# Surrogate-model predictions (not calculations)

CdZnO2 (P3m1, #156), evaluated at temperature T = 300 K by ML-DFT (r2SCAN) → lattice thermal conductivity κl in the absence of isotopic disorder 13.1 W/m·K
Sr8HgGe15O40 (Cm) by ML-HSEsol → ΔEf -2.08 eV/atom